Neural-network predictions for real and hypothetical materials (not simulated directly).

P2 Ru1 (P2₁/c, no. 14), (010) face, from the bulk band edges; ML-HSE06; valence band maximum below the vacuum level: 6.1 eV
Au1 Fe1 (P4̄3m, no. 215); ML-r2SCAN; plasma frequency: 6.2 eV